Within ML-hybrid DFT (HSE06), Ba4SiAg2Te4Au3 (space group C2/c, #15) is found to have a refractive index of 2.96.
SrAg2F6 (space group P-1, #2) was studied in ML-r2SCAN+rVV10 and HSE06, where its refractive index equals 1.69.
CsGaCl4 (space group Pnna) was studied in ML-r2SCAN and r2SCAN+rVV10, where its refractive index equals 1.615.
RaPr2NiO5 (space group P-1, #2) was studied in ML-hybrid DFT (HSE06), where its refractive index equals 2.07.
Na2S2 (space group P-62m, #189) was studied in ML-hybrid DFT (HSE06), where its refractive index equals 1.82.
Within ML-r2SCAN and r2SCAN+rVV10, SiCSF6 (space group C2, #5) is found to have a refractive index of 1.418.
Within ML-r2SCAN+U and HSE06, Dy4Si2O7S3 (space group I41/amd, #141) is found to have a refractive index of 2.14.
Within ML-DFT (r2SCAN), Na7SbO6 (space group R3, #146) is found to have a refractive index of 1.70.
Th2Pt3Se10 (space group R-3m, #166) was studied in ML-hybrid DFT (HSE06), where its refractive index equals 3.34.
Within ML-r2SCANh, of the electrons alone, at long wavelengths, Na2Sr3Si2 (space group R3m) is found to have a refractive index of 3.20.
Rh2GeS5 (space group C2/c, #15) was studied in ML-r2SCAN and r2SCAN+rVV10, where its refractive index equals 3.73.
rhombohedral Fe-I boracite (Fe3B7O13I) was studied in ML-hybrid DFT (HSE06), where its refractive index equals 1.83.